Machine-learning estimates, not calculations

compound  method  remark  work of separation [J/m²]
KBr(110)/tetragonal ZrO2(101) stack  surrogate r2SCAN+rVV10  -  0.51
YAg(111)/ZnCN2(110) stack  surrogate r2SCAN+rVV10  this method failed a lab check: work of separation  1.53
Li(110)/Ca(111) stack  surrogate r2SCAN+rVV10  -  1.03
ScSe(100)/HgF2(110) stack  surrogate r2SCAN+rVV10  this method failed a lab check: work of separation  4.31